RbGaC9Te2 [Pmna]
functional: ML-r²SCAN+rVV10
Young's modulus: 101 GPa